Rough figures, taken from calculations and perturbed at random

We ran approximate HSE06 on Al on Si's site next to B on C's site in β-SiC and found that its complex binding energy, Al_Si(-1) + B_C(0) → Al_Si–B_C(-1) is 0.29 eV. When a nearest-neighbor pair of a F_i interstitial and Ba at a Hf site in monoclinic HfO2 is calculated with approximate HSE06 (remark: Ba_Hf–F_i can rearrange into a lower defect), the thermodynamic -1/-3 level above the valence band is 2.52 eV. We ran approximate HSE06 on I on Te's site next to a vacancy of Cd in zinc-blende CdTe and found that its Fermi-level-dependent binding energy at the conduction band's bottom is 0.95 eV. We ran approximate HSE06 on a complex of a single Mg atom replacing Si and the Mg-on-Si substitution at nearest-neighbour separation in β-Si3N4 (remark: the host may rearrange around Mg_Si–Mg_Si(-1)) and found that its thermodynamic -1/-2 level above the valence band is 1.06 eV. We ran approximate r2SCAN on the As interstitial in the +1 charge state in Si in Fd-3m (diamond-cubic) (remark: In r2SCAN a form with the displaced host atom further from the guest, or the host further rearranged, lies up to 0.1 eV below the lowest compact form) and found that its activation energy for migration (in all three dimensions) is 0.16 eV. We ran approximate HSE06 on a Li atom occupying a Ga site beside an As atom occupying a N site in wurtzite GaN (remark: As_N–Li_Ga can rearrange into a lower defect) and found that its +1/0 ionization level above the VBM is 1.04 eV. We ran approximate HSE06 on the 1NN complex of O at a site normally held by C with As on the C sublattice in diamond (C) (remark: As_C–O_C(-1) is lower with its parts further apart) and found that its binding energy at E_F = the conduction band's bottom is 5.29 eV. We ran approximate HSE06 on an interstitial H atom as a nearest neighbour of one Y atom in place of a host Hf atom in HfZrO4 in Pc (an ordered alloy) and found that its 0/-2 level, VBM-referenced is 4.72 eV.